{"compound": "X1-Y2SiO5", "system": "Y-site Au (Au_Y), growth conditions most conducive to defect formation", "method": "ML-r2SCAN with HSE06 band edges", "remark": "further charges may be stable", "formation energy (E_F = E_g/2) [eV]": 1.46}
{"compound": "hexagonal Fe3AlN", "space_group": "No. 186", "system": "Al and Fe on each other's sites, charge: 0", "method": "ML-DFT-r2SCAN", "swap energy ΔE_swap for two nearby atoms [eV]": 0.90}
{"compound": "rhombohedral HfSrBr3F3", "space_group": "No. 146", "method": "ML-DFT-r2SCAN", "K_0 [GPa]": 14.4}
{"compound": "NbI3", "space_group": "R-3m", "system": "(01-12) surface", "method": "ML-DFT-r2SCAN", "γ_surf [J m-2]": 0.06}